Estimated by a model fitted to DFT

baddeleyite-type hafnia, N-on-O substitution neighboring a Lu-on-Hf substitution by surrogate HSE06 hybrid DFT (remark: shallow levels aren't counted) => (+/2-) level relative to the valence band maximum 2.08 eV
wurtzite aluminum nitride (space group P6$_3$mc), Sc-on-Al substitution neighboring a Mg-on-Al substitution by ML-estimated HSE06 hybrid DFT => E$_{bind}$ (> 0 is attractive) for n-type limit, E$_F$ = E$_c$ 0 eV
CdTe (space group F-43m), Ar migration by the interstitial mechanism, zinc-blende, charge 0 by ML-predicted r2SCAN meta-GGA => migration barrier 0.75 eV
quartz (silica) (space group P3$_2$21), interstitial C atom neighboring a Li-on-Si substitution by ML-estimated HSE06 hybrid DFT => E$_{bind}$ (> 0 is attractive) for n-type limit, E$_F$ = E$_c$ -2.59 eV
SnO2 (space group P42/mnm), Fe migration by the interstitial mechanism, rutile, charge +2 by ML-predicted r2SCAN meta-GGA => migration barrier 0.76 eV
rhombohedral LAO, Zr-on-Al substitution neighboring a N-on-O substitution by ML-predicted HSE06 hybrid DFT (remark: shallow levels aren't counted) => (5+/4+) level relative to the valence band maximum 0.37 eV
ZnTe (space group F-43m), C on Te's site next to N on Te's site by ML-HSE06 hybrid DFT => E$_{bind}$ (> 0 is attractive) for C$_\text{Te}^{2-}$ + N$_\text{Te}^{-}$ ⇌ (C$_\text{Te}$-N$_\text{Te}$)$^{3-}$ -0.51 eV
diamond cubic silicon (space group Fd$\bar{3}$m), Zn on a lattice site neighboring Mg on a lattice site by ML-predicted HSE06 hybrid DFT (remark: shallow levels aren't counted) => acceptor ionization energy (0/-) 0.44 eV
B1 magnesium oxide, interstitial Cr atom neighboring a Ga-on-Mg substitution by ML-estimated HSE06 hybrid DFT (remark: shallow levels aren't counted) => acceptor ionization energy (0/-) 5.74 eV
wurtzite zinc oxide (space group P6$_3$mc), interstitial Be atom neighboring a Ga-on-Zn substitution by ML-HSE06 hybrid DFT => E$_{bind}$ (> 0 is attractive) for Ga$_\text{Zn}^{+}$ + Be$_\text{i}^{2+}$ + 2 e⁻ ⇌ (Ga$_\text{Zn}$-Be$_\text{i}$)$^{+}$ -0.72 eV
SiC (space group P63mc), H migration by the vacancy mechanism, 4H, on Si's site, paired with a vacancy of Si, charge +1 by estimated HSE06 hybrid DFT => migration barrier 4.64 eV
zinc-blende boron arsenide (space group F$\bar{4}$3m), B-vacancy-assisted migration of B-site Cd, +2 charge state by ML-predicted HSE06 hybrid DFT => migration barrier 3.32 eV
monoclinic zirconium dioxide (space group P2$_1$/c), Sc-on-Zr substitution neighboring a Cd-on-Zr substitution by ML-estimated HSE06 hybrid DFT (remark: shallow levels aren't counted) => (-/3-) level relative to the valence band maximum 1.52 eV
β-silicon nitride (space group P6$_3$/m), interstitial Na atom neighboring a Mg-on-Si substitution by estimated HSE06 hybrid DFT => E$_{bind}$ (> 0 is attractive) for neutral pair from neutral constituents 5.69 eV
corundum aluminum oxide (space group R$\bar{3}$c), Fe$_\text{i}$ diffusion, neutral by estimated r2SCAN meta-GGA => migration barrier 2.17 eV
zinc-blende gallium arsenide (space group F$\bar{4}$3m), In-on-Ga substitution neighboring a Ge-on-Ga substitution by ML-HSE06 hybrid DFT => E$_{bind}$ (> 0 is attractive) for Ge$_\text{Ga}^{+}$ + In$_\text{Ga}^{0}$ ⇌ (Ge$_\text{Ga}$-In$_\text{Ga}$)$^{+}$ 0 eV